ML-r2SCAN+rVV10 with HSE06 band edges gives a Ru(0001)/scheelite-structured HfGeO4(001) stack a φBn of 2.24 eV.